Approximate values from a learned model for materials that may not exist (not simulated directly):

Formula  Theory  Remark  Electron barrier height [eV]
ScNi2Ga on Si(001), with segregated Li  ML-r2SCAN with HSE06 band edges  this method failed a lab check  0.24
IrO2/AlGaN2(000-1) metal-semiconductor junction  ML-r2SCAN with HSE06 band edges  this method failed a lab check  3.12
RhSn2/AlN(10-10) metal-semiconductor junction  ML-r2SCAN with HSE06 band edges  this method failed a lab check  2.93
WIr3/AlGaAs2(110) metal-semiconductor junction  ML-r2SCAN with HSE06 band edges  this method failed a lab check  0.72
CaAg/InAlP2(001) metal-semiconductor junction  ML-r2SCAN with HSE06 band edges  this method failed a lab check  0.73
VRh3/AlGaAs2(001) metal-semiconductor junction  ML-r2SCAN with HSE06 band edges  this method failed a lab check  0.94
VP/Cd2SeTe(001) metal-semiconductor junction  ML-r2SCAN with HSE06 band edges  this method failed a lab check  0.12
Nb3Ga2/GaN(000-1) metal-semiconductor junction  ML-r2SCAN with HSE06 band edges  this method failed a lab check  1.06
NbIr3 on 4H-SiC(0001)  ML-r2SCAN with HSE06 band edges  this method failed a lab check  1.89
V3Pt/AlN(000-1) metal-semiconductor junction  ML-r2SCAN with HSE06 band edges  this method failed a lab check  2.28
HfGa2/3C-SiC(110) metal-semiconductor junction  ML-r2SCAN with HSE06 band edges  this method failed a lab check  0.57
Sc5Pb3/Si(001) metal-semiconductor junction  ML-r2SCAN with HSE06 band edges  this method failed a lab check  0.11
GdSi2/Ge(111) metal-semiconductor junction  ML-r2SCAN with HSE06 band edges  this method failed a lab check; 4f levels left out  0.43
YIr2/Si(001) metal-semiconductor junction  ML-r2SCAN with HSE06 band edges  this method failed a lab check  0.48
PdGa5/GaP(001) metal-semiconductor junction  ML-r2SCAN with HSE06 band edges  this method failed a lab check  1.31
TaB/Cd2SeTe(001) metal-semiconductor junction  ML-r2SCAN with HSE06 band edges  this method failed a lab check  0.09